Values estimated by a neural network (not first-principles results):

- monoclinic Cr₈FeMn₃S₁₆ in C2/m: ML-r2SCAN meta-GGA predicted derivative of the smallest direct gap with respect to ln V 1.64 eV